1. Y16GaMo7O56 (Cm), (021) surface: ML-r²SCAN E_vac − E_VBM 6.30 eV
2. W5Re2O22 (P-1), Re and W on each other's sites, charge: 0: ML-r2SCAN+U energy cost of swapping two nearby atoms 1.07 eV
3. amorphous SiO2/HfO2 with an oxide layer of 50% Ag and 50% Nb: ML-r²SCAN (remark: a learned potential made the glass; this method failed a lab check; the HfO2 is largely crystalline) V_t shift -0.636 V
4. melt-quenched amorphous Ti88Zr12: ML-r²SCAN (remark: a learned potential made the glass) density 4.90 g/cc
5. Cu2NiGe (Pmmn), (001) surface: ML-GGA-PBEsol E_surf 1.35 J/m2
6. β-Ga2O3/β-Sc0.75Ga1.25O3 on β-Al1.25Ga0.75O3(010): an ML model of a dielectric-dependent hybrid+SOC (remark: this method failed a lab check) conduction band lineup (β-Sc0.75Ga1.25O3 measured from β-Ga2O3) 0.86 eV
7. As(01-12)/1L-PdSe2 junction: ML-r2SCAN+rVV10 rigid work of separation 0.35 J/m2
8. MnCr2Te4 (C2/m), (201) surface: ML-r²SCAN E_ads of COOH (r2SCAN) -0.39 eV
9. In3(PO4)2 (I-43d), interstitial H, in the growth that favours it most: ML-r2SCAN with HSE06 band edges (remark: further charges may be stable) defect formation enthalpy with the Fermi energy at midgap 1.02 eV
10. Zn(10-10)/1L-PdS2 junction: ML-r2SCAN+rVV10 with HSE06 band edges (remark: this method failed a lab check) n-type SBH 0.53 eV
11. Ba2WO5 (Pnma), (100) surface: an ML model of the study of adsorption in HSE06 (starting from r2SCAN's structures) DFT-HSE06 adsorption energy of atomic hydrogen 0.48 eV
12. BiFe3O6 (P-1): ML-r2SCAN+rVV10 ΔH_f -1.59 eV per atom